{"compound": "Rb3Ca8Zn2Bi3Se16", "space_group": "R-3c", "method": "ML-r2SCAN+rVV10", "remark": "without LO-TO splitting", "highest optical phonon frequency at Γ [cm-1]": 258}